Neural-network predictions:

Compound, Symmetry, System, Functional, Remark, Result
monoclinic Rb₂CdP₂O₇, P2₁/c, -, ML-r2SCAN, -, mean electron effective mass 0.54 m_e
trigonal tin telluride SnTe₂, P-3m1, B(Sn), "an ML model of the study of a defect (r²SCAN+rVV10, against HSE06's band edges)", further charges may be stable, "defect's formation energy in mid-gap, under the growth that favours it 1.87 eV"
Pu2MgAl2Te8, P-3m1, at 300 K, ML-r²SCAN+rVV10, -, isotopically pure lattice thermal conductivity 2.08 W/(m K)
triclinic Al₃Cd₂GaSi₂N₈, P1, -, ML-r²SCAN+rVV10, -, estimated band gap 2.96 eV
orthorhombic CeAuTi intermetallic, Pnma, -, ML-r2SCAN, -, plasma frequency 1.61 eV
monoclinic barium yttrium hafnium telluride BaY₂Hf₄Te₁₂, C2/m, F(Hf), ML-HSE06, further charges may be stable, transition level above valence band (+1/0) 0.19 eV
cubic TmPd₂Al intermetallic, Fm-3m, (111) slab, ML-r2SCAN, -, surface energy 1.47 J/m2
trigonal LiBF₄, P3₁21, "v(F)⁰, F-rich", ML-r2SCAN, -, formation energy 6.67 eV
bilayer CuI, -, -, ML-r²SCAN+rVV10, this method failed a lab check, work of separation 0.255 J/m²
CaSn₃ contact to aluminum phosphide (110), -, -, ML-r2SCAN, -, interface energy 0.42 J/m²
TiVPt6, P4/mmm, (100) surface, ML-r2SCAN, -, surface energy 2.25 J/m2
tetragonal SrNiBN(201) surface, P4/nmm, -, ML-r2SCAN, -, work function 2.54 eV
amorphous Sr₀.₆₃Hf₀.₃₇O₁.₃₇, -, -, ML-r²SCAN+rVV10, a learned potential made the glass, Young's modulus 72 GPa
Y3GeN, Pm-3m, (111) surface, ML-r2SCAN, -, work function 3.63 eV
monoclinic lutetium pyrosilicate (010)/hexagonal cadmium sulfide (10-10) heterojunction, -, -, ML-r²SCAN+rVV10 with HSE06 band edges, -, valence offset (film less substrate) -1.48 eV
monoclinic MgGeSO₆, Cm, temperature: 300, ML-r2SCAN, -, mean lattice thermal conductivity with one isotope of each element at 300 K by the Boltzmann equation in r2SCAN 8.1 W/(m K)